Estimates, from a fitted model

# ML-estimated band gap [eV]; ML-estimated melting point T_m [kelvins]
Au2Cu3DyTe4 | 0.40, 1178
La2MgS4 | 2.9, 1736
Ag7NaS4 | 1.0, 1075
Fe3K2LiSe6 | 0.8, 1004
CaTeMo2O9 | 3.3, 1104
AgGa5Mn4Se12 | 2.3, 1238
PRbSe4Zn | 2.5, 906
Dy9S21Sc7SnTe3 | 1.6, 1728